Within ML-r2SCAN+rVV10, RbYS2 (10-14) [R-3m] deposited on MgMoN2 (0001) [P63/mmc], lattice match 3 (remark: this method failed a lab check) is found to have a work of separation of 1.17 J/m².